formula; symmetry; system; method; remark; result
monolayer ZrNCl on In(101); -; -; ML-r2SCAN+rVV10 with HSE06 band edges; this method failed a lab check; electron injection barrier 0.16 eV
Zr4CoPt; P4/mcc; (111)-oriented surface; ML-DFT (r2SCAN); -; electron work function 3.69 eV
Na3Sr3Zn; Imm2; -; ML-DFT (r2SCAN); -; ΔEf -0.02 eV atom⁻¹
MgV in contact with a-Al2O3; -; -; ML-DFT (r2SCAN); "a learned potential made the glass; this method failed a lab check"; effective work function of the metal on the dielectric 3.41 eV
AgTaO3; R-3; at 300 K; ML-DFT (r2SCAN); -; phonon thermal conductivity of the isotopically pure crystal 1.97 W/mK
Ta2O5; C2/c; -; ML-r2SCANh; -; static dielectric constant 30.4
Nd4TeSe5; P21/m; at 300 K; ML-r2SCAN+rVV10; -; phonon thermal conductivity of the isotopically pure crystal 2.09 W/mK
Sn8Cl7; Fm-3m; (100) surface; ML-DFT (r2SCAN); -; ΔE_H* (r2SCAN) -0.09 eV